These calculated values have been blurred a little, so none is exact

We ran approximate HSE06 on an Y-for-Hf substitution neighboring a Si-for-Hf substitution in monoclinic HfO<sub>2</sub> (remark: some electrons of Si_Hf–Y_Hf(-2) may be the host's own) and found that its transition level ε(-1/-2) measured from the VBM is 5.54 eV. We ran approximate HSE06 on a Mg-for-Hf substitution neighboring a Ga-for-Hf substitution in ordered Hf<sub>0.5</sub>Zr<sub>0.5</sub>O<sub>2</sub> [Pc, no. 7] (an ordered alloy) (remark: the host may rearrange around Ga_Hf–Mg_Hf(-1)) and found that its transition level ε(-1/-3) measured from the VBM is 1.72 eV. When a B-for-Si substitution neighboring a B-for-Si substitution in 4H-SiC is calculated with approximate HSE06, the transition level ε(-1/-2) measured from the VBM is 1.54 eV.